{"compound": "Ga", "space_group": "R-3m, #166", "system": "Ba at infinite dilution", "method": "ML-r2SCAN+rVV10", "E_sol relative to the pure solute element [eV]": 1.31}
{"compound": "bcc Ca", "system": "W at infinite dilution", "method": "ML-r²SCAN", "E_sol relative to the pure solute element [eV]": 2.30}